Estimated by a model fitted to DFT

Q: What does estimated hybrid DFT (HSE06) give for a Zn–vacancy defect pair (Zn$_{C}$–V$_{C}$) in 4H-CSi in P6$_3$mc (remark: shallow levels aren't counted)?
A: The (+/0) thermodynamic transition level above the valence band edge is 1.07 eV.

Task: estimate the ML-estimated hybrid DFT (HSE06) result for a Ti–Cl defect pair (Ti$_{La}$–Cl$_{i}$) in rhombohedral AlLaO$_3$.
Answer: E$_{bind}$ (Ti$_{La}$′ + Cl$_{i}$′ → (Ti$_{La}$–Cl$_{i}$)′′, isolated defects minus complex) 0.89 eV

Q: What does ML-hybrid DFT (HSE06) give for a Lu–Mo defect pair (Lu$_{Hf}$–Mo$_{Hf}$) in baddeleyite-type HfO$_2$ (remark: shallow levels aren't counted)?
A: The (-/2-) thermodynamic transition level above the valence band edge is 4.83 eV.

Q: What does estimated DFT (r2SCAN) give for Au migration by the interstitial mechanism in Ga2O3 in C2/m (β-phase, charge +3)?
A: The migration barrier is 1.11 eV.

Q: What does ML-hybrid DFT (HSE06) give for Pd on Si's site next to interstitial N in diamond cubic Si in Fd-3m?
A: The E$_{bind}$ (Pd$_{Si}^{×}$ + N$_{i}^{•}$ → (Pd$_{Si}$–N$_{i}$)$^{•}$, isolated defects minus complex) is 1.28 eV.

Task: estimate the estimated hybrid DFT (HSE06) result for a Ga–O defect pair (Ga$_{C}$–O$_{C}$) in C in Fd-3m.
Answer: E$_{bind}$ (Ga$_{C}$′ + O$_{C}^{×}$ → (Ga$_{C}$–O$_{C}$)′, isolated defects minus complex) 3.24 eV

Task: estimate the surrogate hybrid DFT (HSE06) result for a Zn–vacancy defect pair (Zn$_{Si}$–V$_{Si}$) in quartz (O$_2$Si) in P3$_2$21.
Answer: E$_{bind}$ (neutral defects, isolated defects minus complex) 2.68 eV

Task: estimate the ML-predicted DFT (r2SCAN) result for Cd migration by the vacancy mechanism in GaN in P63mc (wurtzite, on Ga's site, paired with a vacancy of Ga, charge -4).
Answer: migration barrier 2.2 eV